Values estimated by a neural network for real and hypothetical materials (not calculations)

crystal  space group  system  method  remark  result
amorphous SiO2/HfO2 with a mixed-oxide dipole layer (75% Sn, 25% Tl)  -  -  ML-DFT-r2SCAN  a learned potential made the glass; this method failed a lab check; the HfO2 is largely crystalline  ΔVth -0.33 V
CaAl2O4  Pnma  V_O^{0} center, oxygen-rich environment  ML-DFT-r2SCAN  -  formation energy E_f 7.3 eV
Fm-3m MgSe(100) on P-1 HfZrO4(001) [baddeleyite (001)]  -  -  ML-r2SCAN+rVV10 with HSE06 band edges  -  valence band offset (film relative to the substrate) 2.3 eV
Al2GaP3  I-4m2  -  ML-DFT-r2SCAN  -  shear modulus of elasticity 52 GPa
VP2O7  P21  (11-3) surface  an ML model of the study of adsorption in HSE06+D4 (starting from r2SCAN's structures)  -  energy of adsorption of CO from the D4-corrected HSE06 hybrid functional -0.9 eV
SrScIn2  Cmcm  -  ML-DFT-r2SCAN  -  resistivity ρ at 300 K 53 micro-ohm cm
Mn2VCl6  C2/m  -  ML-DFT-HSE06  -  estimated electronic band gap 3.9 eV
CaLa12Co6  Im-3  -  ML-DFT-r2SCAN  -  estimated electronic band gap 0.0 eV
LaBTe2  I-42d  -  ML-HSE06+D3  -  electronic part of the relative permittivity (εel) 11
Ba3In2TeO9  Immm  -  ML-DFT-r2SCAN  -  electronic dielectric permittivity εel (r2SCAN meta-GGA) 4.2
Tm2Sc2FeCo3  Imm2  -  ML-r2SCAN+rVV10  -  shear modulus of elasticity 42 GPa
copper (111)/scandium nitride (001)  -  -  ML-r2SCAN+rVV10 with HSE06 band edges  -  Schottky barrier Φn -0.2 eV
Eu2O2Se  I4/mmm  neutral Se vacancy, Se-rich  ML-DFT-r2SCAN  -  formation energy E_f 1.7 eV
Cu  -  Ge at infinite dilution  ML-DFT-r2SCAN  -  solution energy relative to the elemental solute 0.1 eV
SrZrN2  I-42d  -  ML-DFT-r2SCAN  -  κL (avg., isotopically pure, 300 K, r2SCAN-BTE) 7 W m⁻¹ K⁻¹
Fm-3m sodium chloride (100) grown on F-43m aluminum antimonide (111)B, coincidence cell 2  -  -  ML-r2SCAN+rVV10 with HSE06 band edges  -  valence band offset (film relative to the substrate) -4.2 eV